Surrogate-model predictions

surrogate HSE06 gives Zn migration by the vacancy mechanism in SiC [P63mc] (4H, on Si's site, paired with a vacancy of Si, charge +2) a hopping barrier for long-range diffusion of 4.33 eV.
surrogate HSE06 predicts that interstitial platinum diffusion in C [Fd-3m] (diamond-cubic, charge +2) has a migration energy of 3.5 eV.
surrogate r2SCAN predicts that interstitial Sb with charge +3 in ZnTe [F-43m] (zinc-blende) has an energy barrier for diffusion (excluding formation) of 1.15 eV.
ML-estimated r2SCAN gives Fe interstitial carrying total charge 0 in ZnSe [F-43m] (zinc-blende) a rate-limiting migration barrier of 0.54 eV.
surrogate r2SCAN predicts that Fe atom at an interstitial site in the +4 charge state in Al2O3 (corundum) has an energy barrier for diffusion (excluding formation) of 4.26 eV.
ML-predicted r2SCAN gives Au migration by the interstitial mechanism in BN [F-43m] (zinc-blende, charge +1) a kinetic barrier to long-range diffusion of 1.23 eV.
ML-r2SCAN predicts that the 0 state of substitutional Hf on the Be sublattice diffusing with a Be vacancy in BeO (wurtzite) has a migration energy of 2.4 eV.
ML-predicted r2SCAN gives Ga(Ge) diffusing via V(Ge) in charge state +1 in Ge (diamond-cubic) an energy barrier for diffusion (excluding formation) of 1.12 eV.